These calculated values have been blurred a little, so none is exact.

If you need the pairing energy for EF = Ev + Eg/2 (positive if bound) for fluorine incorporated on the oxygen sublattice adjacent to the hydrogen interstitial in sinoite (Si2N2O) (remark: the host may rearrange around F_O–H_i(0)), approximate HSE06 hybrid DFT gives 2.1 eV.
For an oxygen monovacancy adjacent to the hydrogen interstitial in rutile GeO2 (P42/mnm) (remark: the atom fills the vacancy), the pairing energy for neutral pair from neutral constituents (positive if bound) at the approximate HSE06 hybrid DFT level of theory is 1.35 eV.
Property: pairing energy for EF = Ev + Eg/2 (positive if bound); system: boron incorporated on the magnesium sublattice adjacent to gallium incorporated on the magnesium sublattice in MgO (Fm-3m); approximate HSE06 hybrid DFT value: -0.27 eV.
Our approximate r2SCAN+rVV10 estimate of the interfacial work of separation for Rh(111) on top of Si3N4(10−10) (α-silicon nitride structure) (remark: this method failed its lab check) is 2.58 J m⁻².
When La migration by the interstitial mechanism in Y3Al5O12 (Ia-3d, garnet, charge +3) (remark: r2SCAN's barrier changed by -0.34 eV from the smaller supercell to the larger, so it may not be converged in the cell's size; In r2SCAN a form with the displaced host atom further from the guest, or the host further rearranged, lies up to 0.4 eV below the lowest compact form) is treated with approximate HSE06 hybrid DFT, the ΔEm for 3D migration is about 2.17 eV.
Checked the approximate r2SCAN meta-GGA segregation energy relative to bulk silicon for the Li interstitial at the interface between Si0.5Ge0.5 and the Si(001) substrate (0.84×10¹⁴ per cm²) (remark: the alloy is an ordered stand-in) and got -0.08 eV.
As for germanium incorporated on the yttrium sublattice adjacent to an oxygen monovacancy in cubic Y2O3 (Ia-3), the lowest energy found relative to the nearest-neighbour configuration for defects 4.5 Å apart in charge state +3 with approximate r2SCAN meta-GGA comes out at 1.2 eV.
We consider magnesium incorporated on the boron sublattice adjacent to magnesium incorporated on the boron sublattice in BN (F-43m), for which the approximate HSE06 hybrid DFT pairing energy for neutral pair from neutral constituents (positive if bound) is 0.52 eV.
The approximate r2SCAN with HSE06 band edges data give the n-type Schottky barrier for ScNiGa2 on a GaAs(110) substrate (remark: this method failed its lab check) as about 0.53 eV.
The approximate r2SCAN meta-GGA segregation energy E_seg from the GaN interior for phosphorus occupying the nitrogen site at the boundary between the Al0.25Ga0.75N layer and the underlying GaN(0001) (2.85×10¹⁴ per cm²) is -0.06 eV.
